Learned estimates of DFT results for known or invented materials

At the ML-r2SCANh level, MgHfAs2 [Pna2_1] (remark: without LO-TO splitting) shows an ω_max(Γ) of 301 cm⁻¹.

According to ML-r2SCAN, BeSnAs2 [I-42d] (remark: without LO-TO splitting) has an ω_max(Γ) of 531 cm⁻¹.

At the ML-r2SCAN+rVV10 level, Cs2LiLaI6 [P-3m1] (remark: without LO-TO splitting) shows an ω_max(Γ) of 224 cm⁻¹.

At the ML-r2SCAN level, NiB4O7 [F-43m] (remark: without LO-TO splitting) shows an ω_max(Γ) of 1197 cm⁻¹.